(110)-oriented Rb4NaVWO4F8 surface in Pmm2, orthorhombic; ML-r2SCAN+rVV10; surface energy: 0.37 J/m²
NaBaTiNbO6 in R3m, rhombohedral, neutral vacancy on the oxygen sublattice, O-rich; ML-r2SCAN meta-GGA; formation energy: 5.46 eV
Hg2SiTe4 in I-42m, tetragonal, neutral vacancy on the silicon sublattice, Si-rich; ML-r2SCAN+rVV10; formation energy: 1.85 eV
P63/mmc Er(0001) on R3m InSe(0001); ML-r2SCAN+rVV10 (remark: this method failed a lab check); work of separation: 2.14 J/m²
Ca2AgTeSeO8 in P1, triclinic; ML-r2SCAN meta-GGA; mean electron effective mass: 3.0 electron masses
La3Hf4Al3BN5 in P4/mbm, (310) surface; ML-r2SCAN meta-GGA; surface energy: 1.47 J/m²
Ca2Pd(OH)6 in P1, triclinic; ML-HSE06, on the structure from r2SCAN+U; electronic permittivity: 3.14
TiSn3O8 in Immm, orthorhombic, vanadium substituting for tin; ML-r2SCAN with HSE06 band edges (remark: further charges may be stable); transition level above valence band (0/-1): 2.72 eV
TiS3(10-1)/Zn3Mo2O9(10-2) heterojunction; ML-r2SCAN+rVV10 with HSE06 band edges; valence offset (film less substrate): 1.92 eV
Ru(0001) coating on Ta2C(01−11); ML-r2SCAN+rVV10 (remark: this method failed a lab check); work of separation: 4.83 J/m²
(001)-oriented S2Cu6P5 surface in I4/mmm, tetragonal; ML-r2SCAN meta-GGA; work function: 5.27 eV
(101)-oriented Ni2PtGa surface in P4/mmm, tetragonal; ML-r2SCAN meta-GGA; adsorption energy of CO by r2SCAN: -1.98 eV
(131)-oriented La2CuSn3 surface in Cm, monoclinic; ML-r2SCAN meta-GGA; work function: 3.68 eV
CuZn(110) on ZrO2(100) (polar orthorhombic hafnia structure); ML-r2SCAN+rVV10 (remark: this method failed a lab check); work of separation: 0.85 J/m²
Na2TiS3 in C2/m, monoclinic; ML-rev-vdW-DF2; formation energy: -1.39 eV per atom
(121)-oriented Ti3Co5Ge3 surface in Imm2, orthorhombic; ML-r2SCAN meta-GGA; work function: 4.30 eV